Estimated by a model fitted to DFT

According to ML-predicted r2SCAN+rVV10, the Li (110)/YF3 (010) interface (remark: this method failed a lab check: a work of adhesion's change between two substrates) has a work of separation of 0.72 J m-2.
At the ML-predicted r2SCAN+rVV10 level, rhombohedral KPrO2 (10-14)/tetragonal AgAlS2 (101) shows a work of separation of 0.73 J m-2.
At the ML-predicted r2SCAN+rVV10 level, cubic Ta (111)/trigonal Pr2O2Se (0001) (remark: this method failed a lab check: work of separation) shows a work of separation of 2.2 J m-2.
At the ML-predicted r2SCAN+rVV10 level, orthorhombic YGe3 (010)/tetragonal Sr2Nb5O9 (001) shows a work of separation of 1.78 J m-2.
At the ML-predicted r2SCAN+rVV10 level, P21/c TaON(11-1) on Fm-3m PbTe(100) shows a work of separation of 0.58 J m-2.
At the ML-predicted r2SCAN+rVV10 level, P4/nmm HfSiS(001) on Pnma IrSi(011) shows a work of separation of 0.95 J m-2.
According to ML-predicted r2SCAN+rVV10, R-3m PdCoO2(01-15) on P42/mnm MoO2(100) has a work of separation of 1.5 J m-2.
At the ML-predicted r2SCAN+rVV10 level, Fddd TiSi2(001) on Cmcm TaB(001) shows a work of separation of 4.57 J m-2.
According to ML-predicted r2SCAN+rVV10, cubic Na (100)/monoclinic As2S3 (010) (remark: this method failed a lab check: work of separation) has a work of separation of 1.28 J m-2.
At the ML-predicted r2SCAN+rVV10 level, cubic LiZn (100)/rhombohedral Y2C (0001) shows a work of separation of 1.74 J m-2.
According to ML-predicted r2SCAN+rVV10, the Au (001)/corundum-type Al2O3 (01−12) interface (remark: this method failed a lab check: a work of adhesion's change between two substrates) has a work of separation of 0.87 J m-2.
At the ML-predicted r2SCAN+rVV10 level, Cmcm YGe3(021) on Pm-3m LaMg(110) shows a work of separation of 2.22 J m-2.
According to ML-predicted r2SCAN+rVV10, cubic NdHg (110)/hexagonal CoSn (20-21) has a work of separation of 2.12 J m-2.
At the ML-predicted r2SCAN+rVV10 level, Ce(111) on NiGe(111) (MnP structure) (remark: this method has passed no lab check, and failed one on pairs that react) shows a work of separation of 2.87 J m-2.
According to ML-predicted r2SCAN+rVV10, tetragonal BaTiO3 (110)/orthorhombic AgCuS (110) has a work of separation of 0.68 J m-2.
According to ML-predicted r2SCAN+rVV10, cubic Mo3Si (111)/hexagonal Re (0001) has a work of separation of 4.74 J m-2.